A machine-learned model estimated all of the following values to approximate the stated functional; they are not calculations or measurements. Some random noise has been added.

The estimated r2SCAN+rVV10 functional places the relaxed film-substrate work of separation for the Sn(100)/rock salt-type HfN(001) boundary decorated with 9.8e14 atoms/cm² of B (remark: this method has passed no lab check, and failed one on pairs that react) at about 1.9 J/m2.
For interstitial Zr as a nearest neighbour of B on a host lattice site in Si, the estimated HSE06 binding energy (energy released when two neutral defects form a neutral pair) is 1.92 eV.
For a system consisting of a layer of Ir(001) on a substrate of fluorite-type CaF2(111) with N at 0.47 monolayer coverage sandwiched between them (remark: not checked against measurements), the estimated r2SCAN interfacial work of separation is 0.10 J/m2.
Going by estimated HSE06, the pair binding energy for a single Nb interstitial adjacent to Co at a site normally held by B in cubic BN (remark: all defects neutral) should be 4.6 eV.
As for the Sn(100)/LaGaO3(120) (orthorhombic perovskite structure) interface with S at an areal density of 5.4 nm^-2 (remark: not checked against measurements), the relaxed work of separation (cost per unit area of detaching the film, with the impurity on the more favourable face) with estimated r2SCAN comes out at about 0.34 J/m².
